Estimated by a model fitted to DFT

At the surrogate HSE06 level, a single Mg atom replacing Hf in the first coordination shell of an interstitial O atom in Hf0.5Zr0.5O2 in hafnia's polar orthorhombic form, with Hf and Zr in alternate (001) planes (remark: shallow levels aren't counted) shows a 0/-2 transition level relative to the CBM (downward) of 3.95 eV.
According to surrogate HSE06, a complex of a Cu interstitial and an O atom at an interstitial site in SiGe, ordered as zinc blende (the real alloy is random) (remark: shallow levels aren't counted) has a distance of the +1/-1 level below the conduction band of 0.1 eV.
At the ML-predicted HSE06 level, a complex of Mg on the Si sublattice and a single F atom replacing Si at nearest-neighbour separation in 4H-SiC (remark: shallow levels aren't counted) shows an energy of the +1/0 transition below the conduction band bottom of 2.1 eV.
At the estimated HSE06 level, a nearest-neighbor pair of interstitial nickel and titanium in place of one hafnium atom in monoclinic HfO2 (remark: shallow levels aren't counted) shows a -1/-2 thermodynamic level below the CBM of 0.51 eV.